{"formula": "LiLaMo2O8", "sg": "Pbcn", "xc": "ML-DFT-r2SCAN", "enthalpy of formation [eV/atom]": -2.62}
{"formula": "amorphous Zn65Ta35 at 2.171 g/cm³", "xc": "ML-r2SCAN+rVV10", "remark": "a learned potential made the glass", "formation energy E_f [eV/atom]": 0.18}